A fitted model's guesses for possibly hypothetical materials:

Formula & Functional & Remark & Conduction-band offset (insulator minus the semiconductor) [eV] \\
\hline
a-Sc₀.₉Tb₀.₁O₁.₅/gallium nitride gate stack & ML-r²SCAN with hybrid band edges & a learned potential made the glass; this method failed a lab check; 4f levels left out & 1.65 \\